Machine-learning estimates for possibly hypothetical materials (not calculations).

[ML-r2SCAN] AlAg2SbSe2S2(010) (C2, #5): estimated gap at face = 1.17 eV
[ML-r2SCAN] K2Zn3Cd6Si3O16(011) (P2_1/c, #14): estimated gap at face = 1.68 eV